Estimated by a model fitted to DFT

With surrogate r2SCAN+rVV10, we obtain for Cr2AlC(0001) on a CdCl2(0001) substrate (remark: this method failed a lab check: work of separation) a W_sep of 0.68 J/m².
With surrogate r2SCAN+rVV10, we obtain for P-3m1 NiTe2(0001) on P63/mcm Zr5Ge3(10-10) a W_sep of 2.42 J/m².
Calculations on Pm-3n Nb3Ge(110) on P-3m1 Ba3MgNb2O9(11-20) with surrogate r2SCAN+rVV10 (remark: this method failed a lab check: work of separation) yield a W_sep of 2.03 J/m².
With surrogate r2SCAN+rVV10, we obtain for Ru(10-11) on a Ti6O(0001) substrate a W_sep of 6.35 J/m².
Calculations on MoSi2(101) on a SrAs(10-10) substrate with surrogate r2SCAN+rVV10 (remark: this method failed a lab check: work of separation) yield a W_sep of 1.88 J/m².
With surrogate r2SCAN+rVV10, we obtain for Co2AlSi2(0001) on a K2PdCl6(111) substrate (remark: this method failed a lab check: work of separation) a W_sep of 0.86 J/m².
Calculations on P63/mmc La(0001) on Pnnm RuAs2(101) with surrogate r2SCAN+rVV10 (remark: this method failed a lab check: work of separation) yield a W_sep of 3.11 J/m².
With surrogate r2SCAN+rVV10, we obtain for CaSnF6(11-20) on a BaZrO3(100) substrate a W_sep of 0.76 J/m².
Calculations on rhombohedral GeTe(11-20) on a KAuO2(010) substrate with surrogate r2SCAN+rVV10 yield a W_sep of 0.27 J/m².
Calculations on Nb3B2(100) on an Y3Ge5(001) substrate with surrogate r2SCAN+rVV10 yield a W_sep of 3.4 J/m².
Calculations on ZrTe(10-11) on a Sc2S3(001) substrate with surrogate r2SCAN+rVV10 (remark: this method failed a lab check: work of separation) yield a W_sep of 1.92 J/m².
With surrogate r2SCAN+rVV10, we obtain for TaSi2(10-10) on a Ti3B4(001) substrate a W_sep of 3.73 J/m².
Calculations on P63/mmc Ru(10-10) on P-3m1 SrZn2As2(10-11) with surrogate r2SCAN+rVV10 (remark: this method failed a lab check: work of separation) yield a W_sep of 2.28 J/m².
Calculations on TiSi(001) on a NbAs2(20-1) substrate with surrogate r2SCAN+rVV10 yield a W_sep of 2.07 J/m².
With surrogate r2SCAN+rVV10, we obtain for ScAs(100) on a Ru5Si3(110) substrate a W_sep of 2.9 J/m².
Calculations on cubic CdS(110) on a ZnGa2Te4(100) substrate with surrogate r2SCAN+rVV10 yield a W_sep of 0.23 J/m².
With surrogate r2SCAN+rVV10, we obtain for hexagonal NbN(10-11) on a Li2Te(111) substrate (remark: this method failed a lab check: work of separation) a W_sep of 1.56 J/m².
With surrogate r2SCAN+rVV10, we obtain for Mo3Ge(111) on a PtAl(111) substrate a W_sep of 4.35 J/m².
With surrogate r2SCAN+rVV10, we obtain for P4132 Nb3Al2C(100) on Fm-3m BaS(100) (remark: this method failed a lab check: work of separation) a W_sep of 1.06 J/m².
Calculations on hexagonal Co(0001) on an YIr2(111) substrate with surrogate r2SCAN+rVV10 yield a W_sep of 3.31 J/m².
With surrogate r2SCAN+rVV10, we obtain for Li(111) on a BaAgSb(0001) substrate (remark: this method failed a lab check: work of separation) a W_sep of 0.91 J/m².
Calculations on YB4(001) on a Ti9Se2(010) substrate with surrogate r2SCAN+rVV10 yield a W_sep of 3.59 J/m².
Calculations on Cu2GeTe3(121) on a W5Si3(101) substrate with surrogate r2SCAN+rVV10 yield a W_sep of 2.51 J/m².
With surrogate r2SCAN+rVV10, we obtain for SrMg2N2(0001) on a Tl2PtCl6(111) substrate a W_sep of 0.92 J/m².